Surrogate-model predictions

Within ML-estimated r2SCAN+rVV10, TiN(001) on top of TiAl-terminated Ti3AlN(111) (antiperovskite type) (remark: this method has passed no lab check, and failed one on pairs that react) is found to have an interface separation energy of 2.71 J/m^2.
Within ML-estimated r2SCAN+rVV10, orthorhombic Pd3B(001) on α-Th(111) is found to have a work of separation per unit area of 3.59 J/m^2.
Within ML-estimated r2SCAN+rVV10, cubic Laves phase YNi2(110) on tetragonal ZrO2(100) (remark: this method failed a lab check: work of separation) is found to have a work of separation per unit area of 2.37 J/m^2.
Within ML-estimated r2SCAN+rVV10, RuAl(110) on top of ZnGa2O4(001) (spinel type) (remark: this method failed a lab check: a work of adhesion's change between two substrates) is found to have an interface separation energy of 1.4 J/m^2.
Within ML-estimated r2SCAN+rVV10, Li(110) on top of YVO4(100) (zircon type) (remark: this method failed a lab check: a work of adhesion's change between two substrates) is found to have an interface separation energy of 1.21 J/m^2.
Within ML-estimated r2SCAN+rVV10, cubic CoSi2(110) on hexagonal AuSn(0001) is found to have a work of separation per unit area of 2.25 J/m^2.
Within ML-estimated r2SCAN+rVV10, cubic Mo3Ge(110) on hexagonal Hf5Si3(10-10) is found to have a work of separation per unit area of 4.75 J/m^2.
orthorhombic CaAg(001) on rhombohedral BiAlO3(11-20) was studied in ML-estimated r2SCAN+rVV10 (remark: this method failed a lab check: work of separation), where its work of separation per unit area equals 2.54 J/m^2.
Within ML-estimated r2SCAN+rVV10, hexagonal GaN(10-10) on orthorhombic Li2PdO2(001) is found to have a work of separation per unit area of 0.86 J/m^2.
TaN(11-20) (P-62m) on cubic Ca(100) was studied in ML-estimated r2SCAN+rVV10, where its work of separation per unit area equals 2.65 J/m^2.
In(101) on top of Ni2Si(100) (Co2Si type) was studied in ML-estimated r2SCAN+rVV10 (remark: this method has passed no lab check, and failed one on pairs that react), where its interface separation energy equals 2.13 J/m^2.
Within ML-estimated r2SCAN+rVV10, 413 MAX phase AlTi4N3(0001) on cubic Si(111) (remark: this method failed a lab check: work of separation) is found to have a work of separation per unit area of 4.03 J/m^2.
NaTl-type LiGa(111) on cubic ThN(100) was studied in ML-estimated r2SCAN+rVV10, where its work of separation per unit area equals 1.46 J/m^2.
Within ML-estimated r2SCAN+rVV10, P63/mmc Mg(10-10) on Fm-3m Pt(100) is found to have a work of separation per unit area of 4.61 J/m^2.
R-3m RbLuS2(0001) on Fm-3m BaSe(100) was studied in ML-estimated r2SCAN+rVV10, where its work of separation per unit area equals 0.17 J/m^2.
Within ML-estimated r2SCAN+rVV10, face-centered cubic Ag(111) on trigonal Ti3O(10-11) is found to have a work of separation per unit area of 2.84 J/m^2.